Estimates for ideal, clean interfaces

Formula; Theory; Remark; Ideal work of separation (W_sep) [J/m2]
orthorhombic Pt3Ge2(001)/hexagonal cobalt(10-10) stack; ML-r²SCAN+rVV10; -; 2.78
orthorhombic calcium titanate (001)/tetragonal Ga2AsP(112) [zincblende (110)] stack; ML-r²SCAN+rVV10; -; 1.28
cubic tantalum nitride (100)/cubic lutetium titanate (110) stack; ML-r²SCAN+rVV10; this method failed a lab check: work of separation; 1.45
Fm-3m Au(100) on P63mc MoN(10-11); ML-r²SCAN+rVV10; -; 2.5
delafossite PtCoO2(0001)/cubic Ca3BiN(100) stack; ML-r²SCAN+rVV10; this method failed a lab check: work of separation; 2.93
monoclinic zinc tungstate (111)/monoclinic scandium niobate (11-1) stack; ML-r²SCAN+rVV10; -; 1.27
orthorhombic ditungsten carbide (101)/hexagonal cadmium sulfide (10-10) stack; ML-r²SCAN+rVV10; this method failed a lab check: work of separation; 2.28
I4/m Ti5Te4(100) on R-3m Bi2Se3(0001); ML-r²SCAN+rVV10; this method failed a lab check: work of separation; 0.26